Approximate values: calculated results with some random noise added.

The GB segregation energy E_seg per defect that approximate r2SCAN (Ansatz, on a learned potential's structure, mesh ang: 32) assigns to a (11-21) grain boundary in Ru with C in hole 2 is -0.73 eV.
Question: For the S-doped Ru (101̄2) grain boundary (dopant at interstitial position 2, large-volume Ru site vacant, cell enlarged 2-fold), what is the GB segregation energy E_seg per defect in approximate LDA (VASP, on a learned potential's structure)? Answer: -2.09 eV.
The predicted GB segregation energy E_seg per defect for the P-doped Mo Σ5(310) GB (tight-site substitution), using approximate r2SCAN (Ansatz, relaxing), is about -2.31 eV.
Modelling a Σ13(510) grain boundary in Mo with B in hole 1 with approximate r2SCAN (VASP, on a learned potential's structure, coarse mesh), one finds that the GB segregation energy E_seg per defect is -3.58 eV.
The approximate r2SCAN (Ansatz, on a learned potential's structure, grain ang: 14, mesh ang: 24, relaxed ang: 10) value of the GB segregation energy E_seg per defect for a Σ = 5 (210) grain boundary in iridium with a substitutional Cl solute occupying the roomy site is -2.53 eV.
For a system consisting of a Σ11(332) grain boundary in Ir with Cl for its roomy atom and Cl for its tight atom, the approximate r2SCAN (Ansatz, on a learned potential's structure, mesh ang: 24) GB segregation energy E_seg per defect is about -2.47 eV.
Estimated GB segregation energy E_seg per defect for the C-doped Cu Σ9(221) grain boundary (interstitial sites 1 and 3 + open substitutional site) (approximate r2SCAN (Ansatz, relaxing)): -0.93 eV.
Checked the approximate r²SCAN GB segregation energy E_seg per defect for the W Σ9(114) grain boundary with O at interstitial site 1 (2× supercell) and got about -2.56 eV.
System: a Σ5 (100) twist grain boundary in Cu with a vacancy at the loose site; functional: approximate HSE06 (Ansatz, on a learned potential's structure, mesh ang: 32); GB segregation energy E_seg per defect: about -0.94 eV.
[approximate r2SCAN (Ansatz, on a learned potential's structure, mesh ang: 24, spin orbit: True)] The GB segregation energy E_seg per defect for a Σ13(134) grain boundary in Ir with C in hole 3 and F for its roomy atom and N for its tight atom is about -0.82 eV.
